Machine-learning estimates, not calculations

the tetragonal WSi₂(001)/wurtz-stannite Cu₂HgSiS₄(110) interface was studied in surrogate r2SCAN+rVV10 (remark: this method failed a lab check: work of separation), where its ideal work of separation equals 1.3 J/m2.
the orthorhombic ThSe₂(101)/zinc-blende ZnTe(110) interface was studied in surrogate r2SCAN+rVV10, where its ideal work of separation equals 0.4 J/m2.
the pyrochlore La₂Sn₂O₇(100)/cubic KBr(100) interface was studied in surrogate r2SCAN+rVV10, where its ideal work of separation equals 0.3 J/m2.
Within surrogate r2SCAN+rVV10, the anti-CdI2-type Ta₂C(01−11)/TiAl(101) interface (remark: this method has passed no lab check, and failed one on pairs that react) is found to have an ideal work of separation of 3.9 J/m2.
Within surrogate r2SCAN+rVV10, the cubic PtSn₂(110)/fcc Au(111) interface is found to have an ideal work of separation of 1.7 J/m2.
P21/m NbSe3(001) on P4mm BaTiO3(110) was studied in surrogate r2SCAN+rVV10 (remark: this method failed a lab check: work of separation), where its ideal work of separation equals 0.6 J/m2.
the D03 LaMg₃(100)/rhombohedral MoS₂(0001) interface was studied in surrogate r2SCAN+rVV10 (remark: this method failed a lab check: work of separation), where its ideal work of separation equals 1.1 J/m2.
Im-3m Nb(110) on Pmn21 Cu2ZnSiS4(110) was studied in surrogate r2SCAN+rVV10 (remark: this method failed a lab check: work of separation), where its ideal work of separation equals 1.9 J/m2.
Within surrogate r2SCAN+rVV10, P-43n Ag3PO4(110) on R-3m B6P(10-11) is found to have an ideal work of separation of 2.1 J/m2.
Pm-3m Ni3Ge(110) on R-3c InF3(0001) was studied in surrogate r2SCAN+rVV10 (remark: this method failed a lab check: work of separation), where its ideal work of separation equals 1.3 J/m2.
P63/mmc MnSb(10-11) on P41212 TeO2(100) was studied in surrogate r2SCAN+rVV10 (remark: this method failed a lab check: work of separation), where its ideal work of separation equals 1.2 J/m2.
the tetragonal Nb₄O₅(100)/cubic GaAs(110) interface was studied in surrogate r2SCAN+rVV10 (remark: this method failed a lab check: work of separation), where its ideal work of separation equals 2 J/m2.